Surrogate-model predictions

Crystal & Method & Remark & W_sep [J/m2] \\
\hline
Al3Sc(111)–Si-terminated X1 oxyorthosilicate-structured La2SiO5(010) interface & ML-r2SCAN+rVV10 & this method failed a lab check: a work of adhesion's change between two substrates & 0.97 \\
GaN(10-10) (P63mc) with a 4H SiC(0001)A overlayer & ML-r2SCAN+rVV10 & - & 3.77 \\